Surrogate-model predictions

wurtzite AlN in P6₃mc, defect pair of Zr replacing Al and Ni replacing Al
functional: surrogate HSE06 hybrid DFT
binding energy for neutral defects (positive = bound): 3.77 eV